{"compound": "TlAlS2", "space_group": "I4/mcm", "method": "ML-DD-r2SCANH with spin-orbit coupling", "DD-r²SCANH direct–fundamental gap difference E_g,dir − E_g [eV]": 0.003}
{"compound": "rhombohedral TmZrPtZnSn2", "space_group": "R3m", "method": "ML-r2SCAN+rVV10", "modulus of elasticity [GPa]": 130}
{"compound": "cubic V2Al2O7", "space_group": "Fd-3m", "system": "at a temperature of 300 K", "method": "ML-r2SCAN+U", "% of heat-carrying phonon scattering from 4ph processes": 15.4}
{"compound": "triclinic KSc4Tl3F16", "space_group": "P-1", "method": "ML-r2SCAN shifted to the HSE06 gap", "index of refraction at 589 nm": 1.65}